Values estimated by a neural network for possibly hypothetical materials.

- Sc3Si7SbO17 (P2/m), (001) surface: ML-r2SCAN ionization potential (IP) 5.77 eV
- Sr₂Bi₂ZnTi₃O₁₂ (C2), (201̄) surface plane: ML-r2SCAN ionization potential (IP) 5.80 eV
- YMo₃S₇F₇ (C222), (301) surface plane: ML-r2SCAN ionization potential (IP) 6.25 eV
- Sr4Mn3O10 (Cmce), (111) surface: ML-r2SCAN ionization potential (IP) 4.56 eV
- YCuThTe₄ (P2/m), (101̄) surface plane: ML-r2SCAN+rVV10 ionization potential (IP) 5.21 eV
- Ag₂ZrTeS₆ (R3̄), (112̄3) surface plane: ML-r2SCAN ionization potential (IP) 5.63 eV
- La4O3N2 (C2/m), (31-1) surface: ML-r2SCAN ionization potential (IP) 3.26 eV
- Sr₄Al₆O₁₂(O₂) (R3m), (112̄0) surface plane: ML-r2SCAN ionization potential (IP) 4.63 eV